Learned estimates of DFT results (not first-principles results)

We ran ML-r²SCAN+rVV10 on the rhombohedral InBiS$_{3}$ (0001) surface (space group R$\bar{3}$, #148) and found that its ionization potential (IP) is 6.4 eV.